Estimated by a model fitted to DFT

## Co(0001) on TiSi-ended Ti5Si3(10−11) (Mn5Si3 structure)
surrogate r2SCAN+rVV10 results
remark: this method has passed no lab check, and failed one on pairs that react
work of separation W$_{sep}$: 3.75 J m⁻²